Machine-learning estimates, not calculations

alpha-quartz SiO2 [P3221], As on Si's site next to Li on Si's site
functional: ML-HSE06 hybrid DFT
remark: shallow levels aren't counted
(-2/-4) charge transition level below the CBM: 0.93 eV

monoclinic gallium sesquioxide, phosphorus on the oxygen site complexed with a vacant oxygen site
functional: surrogate HSE06 hybrid DFT
remark: shallow levels aren't counted
(+3/+1) charge transition level below the CBM: 2.38 eV

magnesium monoxide, sodium on the magnesium site complexed with tellurium on the oxygen site
functional: ML-estimated HSE06 hybrid DFT
remark: shallow levels aren't counted
(+3/+2) charge transition level below the CBM: 5.73 eV

4H-carborundum, boron on the silicon site complexed with an interstitial chromium atom
functional: estimated HSE06 hybrid DFT
remark: shallow levels aren't counted
(0/-1) charge transition level below the CBM: 0.08 eV

zinc-blende AlAs [F-43m], Cu on Al's site next to interstitial F
functional: ML-predicted HSE06 hybrid DFT
remark: shallow levels aren't counted
(0/-1) charge transition level below the CBM: 1.4 eV

beta-Si3N4 [P63/m], Si on N's site next to Y on Si's site
functional: ML-estimated HSE06 hybrid DFT
remark: shallow levels aren't counted
(+1/0) charge transition level below the CBM: 3.62 eV

monoclinic ZrO2 [P21/c], S on O's site next to a vacancy of O
functional: estimated HSE06 hybrid DFT
remark: shallow levels aren't counted
(+1/0) charge transition level below the CBM: 0.87 eV

hafnium(IV) silicate [I4_1/amd], chlorine on the oxygen site complexed with antisite silicon on the hafnium sublattice
functional: ML-predicted HSE06 hybrid DFT
remark: shallow levels aren't counted
(+1/0) charge transition level below the CBM: 2.44 eV

HfZrO4 [Pc], Fe on Hf's site next to Sb on Hf's site, an ordered alloy
functional: ML-HSE06 hybrid DFT
remark: shallow levels aren't counted
(-4/-5) charge transition level below the CBM: 0.05 eV